{"formula": "Sr₄GeTe₅", "sg": "No. 79", "xc": "ML-r²SCAN+rVV10", "electron mass m* in the basal (ab) plane [m₀]": 0.44}
{"formula": "Cu₂GeO₄", "sg": "No. 88", "xc": "ML-r²SCAN+U", "electron mass m* in the basal (ab) plane [m₀]": 6.7}
{"formula": "RbZn₁₀PbCO₁₁F₅", "sg": "No. 187", "xc": "ML-r2SCAN meta-GGA", "electron mass m* in the basal (ab) plane [m₀]": 0.43}
{"formula": "Th₄Ag₄SeS₃N₄", "sg": "No. 129", "xc": "ML-r2SCAN meta-GGA", "electron mass m* in the basal (ab) plane [m₀]": 0.38}
{"formula": "Cs5Rb5ZrF14", "sg": "P42/mnm", "xc": "ML-r2SCAN meta-GGA", "electron mass m* in the basal (ab) plane [m₀]": 0.58}
{"formula": "Rb₃Ni₂Cl₇", "sg": "No. 139", "xc": "ML-r²SCAN+U", "electron mass m* in the basal (ab) plane [m₀]": 1.26}
{"formula": "Rb₂CsCaF₅", "sg": "No. 123", "xc": "ML-r2SCAN meta-GGA", "electron mass m* in the basal (ab) plane [m₀]": 0.54}
{"formula": "ScAuO₂", "sg": "No. 166", "xc": "ML-r2SCAN meta-GGA", "electron mass m* in the basal (ab) plane [m₀]": 0.63}
{"formula": "TlCaInCl6", "sg": "P312", "xc": "ML-r²SCAN+U+rVV10", "electron mass m* in the basal (ab) plane [m₀]": 1.25}
{"formula": "Sr2Ca8Sc7Si7H13", "sg": "P3m1", "xc": "ML-r2SCAN meta-GGA", "electron mass m* in the basal (ab) plane [m₀]": 0.61}
{"formula": "LiAlGeO₄", "sg": "No. 148", "xc": "ML-r2SCAN meta-GGA", "electron mass m* in the basal (ab) plane [m₀]": 0.50}
{"formula": "Th₃GaVS₇", "sg": "No. 173", "xc": "ML-r2SCAN meta-GGA", "electron mass m* in the basal (ab) plane [m₀]": 7.4}